Rough figures, taken from calculations and perturbed at random.

This section concerns the Sn-vacancy pair (Sn_Si–V_O) in alpha-quartz SiO2 (remark: Sn_Si–v_O(+2) may not be converged), whose metastable (+/2+) defect level below the bottom of the conduction band in approximate HSE06 is 6.51 eV.
Based on approximate HSE06, the E(solute at interface) − E(solute in bulk In0.25Ga0.75N) for Ga- or In-site Be at the In0.25Ga0.75N-on-GaN(0001) interface (2.85×10¹⁴ atoms/cm²) is estimated at about 0.11 eV.
Property: E_mig within the (0 0 1) plane; system: Fe migration by the interstitial mechanism in InGaAs2 (P-4m2, ordered zinc-blende, charge +2, unpaired electrons: 4) (remark: The search reached its limit of time before it had tried every likely hop, so a lower path is likelier than usual); approximate r2SCAN value: 0.58 eV.
Modelling the Si0.5Ge0.5/Si(111) heterojunction with Be on an interfacial Ge or Si site (1.95×10¹⁴ atoms/cm²) (remark: the alloy is an ordered stand-in) with approximate r2SCAN, one finds that the partition energy ΔE_part (Si0.5Ge0.5 − Si) is about -0.52 eV.
Note that the approximate HSE06+SOC ΔEv (Hg0.5Zn0.5S0.3125Se0.6875 relative to In0.9375Ga0.0625P0.9375Sb0.0625) for Hg0.5Zn0.5S0.3125Se0.6875/In0.9375Ga0.0625P0.9375Sb0.0625 on InP(110) is -0.2 eV.
Approximate r2SCAN (VASP, relaxed) | Se substituting for Si in the amorphous Ti0.50(Si,Ge)0.50 contact film on Si0.5Ge0.5 (site 19 with 7 Ti, 1 Ge and 1 Si neighbors, wide sample 2) | change in n-type Schottky barrier height | about -0.04 eV
For a vertical indium monoselenide/MoSi2N4 heterostructure of monolayers, approximate r2SCAN+rVV10 with HSE06 band edges gives the ΔEc (InSe relative to MoSi2N4) as -0.39 eV.
The approximate HSE06 functional places the Eb (neutral defects, positive if bound) for the N-Sn pair (N_O–Sn_Ga) in monoclinic Ga2O3 at 2.48 eV.
The approximate HSE06 data give the metastable (3-/2-) defect level below the bottom of the conduction band for the Ta-vacancy pair (Ta_Zr–V_O) in monoclinic ZrO2 as -0.13 eV.
We consider Mg on Zn's site next to a vacancy of In in InGaZnO4 (P2/m, an ordered alloy) (remark: the host may rearrange around Mg_Zn–v_In(0); Mg_Zn–v_In can rearrange into a lower defect; the host may rearrange around v_In(0)), for which the approximate r2SCAN Eb ((Mg_Zn–V_In)^{0} from Mg_Zn^{0} + V_In^{0}, positive if bound) is -0.18 eV.
Approximate r2SCAN puts the energy at the Ga site in bulk GaAs relative to the main interface site for Al- or Ga-site Ge at the Al0.5Ga0.5As-on-GaAs(001) interface (1.56×10¹⁴ atoms/cm²) at about 0.0 eV.
